formula & theory & remark & electron barrier from the first layer into the second [eV] \\
\hline
β-(Al$_{x}$Ga$_{1-x}$)$_{2}$O$_{3}$ (x = 0.75)/β-Ga$_{2}$O$_{3}$ heterojunction, coherently strained to ($\bar{2}$01)-oriented β-Al$_{0.25}$In$_{0.25}$Ga$_{1.5}$O$_{3}$ & an ML model of a dielectric-dependent hybrid + spin-orbit coupling & this method failed a lab check & -1.19 \\